{"compound": "Ag3AsS4 (silver tetrathioarsenate)", "space_group": "No. 31", "system": "Ag self-interstitial (Ag_{i})", "method": "ML-r²SCAN with HSE06 band edges", "remark": "further charges may be stable", "ε(0/-1) − Ev [eV]": 1.38}
{"compound": "ordered Sc0.125Ga0.875N", "space_group": "No. 8", "system": "Mg on the Sc site (Mg_{Sc})", "method": "ML-HSE06", "remark": "further charges may be stable", "ε(0/-1) − Ev [eV]": 0.45}
{"compound": "As2O9Zn4", "space_group": "No. 14", "system": "Sn on the As site (Sn_{As})", "method": "ML-HSE06", "remark": "further charges may be stable", "ε(0/-1) − Ev [eV]": 0.93}
{"compound": "magnesium titanium oxide (Mg4Ti3O10)", "space_group": "No. 5", "system": "antisite Ti on the O sublattice (Ti_{O})", "method": "ML-r²SCAN with HSE06 band edges", "remark": "further charges may be stable", "ε(0/-1) − Ev [eV]": 4.16}
{"compound": "rubidium magnesium hydride (Rb2Mg3H8)", "space_group": "No. 12", "system": "vacancy on the H sublattice (V_{H})", "method": "ML-r²SCAN with HSE06 band edges", "remark": "further charges may be stable", "ε(0/-1) − Ev [eV]": 4.00}
{"compound": "As2BeSi", "space_group": "No. 122", "system": "Cu on the Be site (Cu_{Be})", "method": "ML-HSE06", "remark": "further charges may be stable", "ε(0/-1) − Ev [eV]": 0.24}
{"compound": "sodium gold selenide (Na3AuSe2)", "space_group": "No. 214", "system": "vacancy on the Au sublattice (V_{Au})", "method": "ML-r²SCAN with HSE06 band edges", "remark": "further charges may be stable", "ε(0/-1) − Ev [eV]": 0.78}
{"compound": "yttrium copper oxide (YCuO2)", "space_group": "No. 166", "system": "Cl on the O site (Cl_{O})", "method": "ML-HSE06", "remark": "further charges may be stable", "ε(0/-1) − Ev [eV]": 2.93}
{"compound": "ruthenium phosphide (RuP3)", "space_group": "No. 2", "system": "C on the P site (C_{P})", "method": "ML-r²SCAN with HSE06 band edges", "remark": "further charges may be stable", "ε(0/-1) − Ev [eV]": 0.44}
{"compound": "ordered Hf0.25Zr0.75O2", "space_group": "No. 1", "system": "Ir on the Hf site (Ir_{Hf})", "method": "ML-r²SCAN with HSE06 band edges", "remark": "further charges may be stable", "ε(0/-1) − Ev [eV]": 2.52}
{"compound": "Al4O8Si", "space_group": "No. 12", "system": "In on the Si site (In_{Si})", "method": "ML-r²SCAN with HSE06 band edges", "remark": "further charges may be stable", "ε(0/-1) − Ev [eV]": 1.45}
{"compound": "indium gallium copper selenide (InGaCu2Se4)", "space_group": "No. 81", "system": "Br on the Se site (Br_{Se})", "method": "ML-HSE06", "remark": "further charges may be stable", "ε(0/-1) − Ev [eV]": 1.27}
{"compound": "YScO3 (yttrium orthoscandate)", "space_group": "No. 62", "system": "Mn on the Sc site (Mn_{Sc})", "method": "ML-HSE06", "remark": "further charges may be stable", "ε(0/-1) − Ev [eV]": 3.05}
{"compound": "GdInLu2O8Te2", "space_group": "No. 149", "system": "antisite O on the Te sublattice (O_{Te})", "method": "ML-HSE06", "remark": "further charges may be stable", "ε(0/-1) − Ev [eV]": 1.01}
{"compound": "LiAsF6 (lithium hexafluoroarsenate(V))", "space_group": "No. 148", "system": "S on the F site (S_{F})", "method": "ML-HSE06", "remark": "further charges may be stable", "ε(0/-1) − Ev [eV]": 6.14}
{"compound": "tetragonal boropollucite BCsO6Si2", "system": "Be on the B site (Be_{B})", "method": "ML-DD-RSH-CAM", "remark": "further charges may be stable", "ε(0/-1) − Ev [eV]": 3.11}